Estimates for ideal, clean interfaces

At the ML-estimated r2SCAN+rVV10 level, the cubic NdSe(100)/L12 VRh3(100) interface shows a work of separation (WoS) of 2.79 J m-2. At the ML-estimated r2SCAN+rVV10 level, the hexagonal Ti(0001)/monoclinic Pt5Se4(001) interface shows a work of separation (WoS) of 3.49 J m-2. At the ML-estimated r2SCAN+rVV10 level, Pt3Sn(111) on W5Si3(101) (W5Si3 structure) (remark: this method has passed no lab check, and failed one on pairs that react) shows an interfacial cleavage energy of 3.65 J m-2. According to ML-estimated r2SCAN+rVV10, the orthorhombic V3B4(112)/NaCl-type ThP(100) interface has a work of separation (WoS) of 2.24 J m-2. At the ML-estimated r2SCAN+rVV10 level, the sillenite-type Bi12GeO20(100)/orthorhombic K2PtS2(001) interface shows a work of separation (WoS) of 0.53 J m-2. According to ML-estimated r2SCAN+rVV10, the D0a Cu3Al(001)/face-centered cubic Au(110) interface has a work of separation (WoS) of 3.06 J m-2. According to ML-estimated r2SCAN+rVV10, the cubic YZn(110)/cubic ThN(100) interface has a work of separation (WoS) of 1.73 J m-2. At the ML-estimated r2SCAN+rVV10 level, Fm-3m TaC(100) on R-3m BaGeF6(11-20) (remark: this method failed a lab check: work of separation) shows a work of separation (WoS) of 0.69 J m-2.